These calculated values have been blurred a little, so none is exact

We ran approximate HSE06 on a single Ga atom replacing Si next to O substituting for C in 4H-SiC and found that its binding energy (positive if they attract) (Ga_Si(-1) + O_C(+1) → Ga_Si–O_C(0)) is 1.28 eV.